Machine-learning estimates, not calculations

ML-DFT-HSE06 gives the Lu-Cu pair (Lu_Hf–Cu_i) in polar orthorhombic HfO2 [Pca21] a complex binding energy (positive = bound) for Lu_Hf′ + Cu_i^• -> (Lu_Hf–Cu_i)^× of 0.31 eV.
ML-estimated DFT-r2SCAN gives vacancy-mediated vanadium diffusion on the C sublattice in 3C-SiC (q = -1) a migration barrier of 4.82 eV.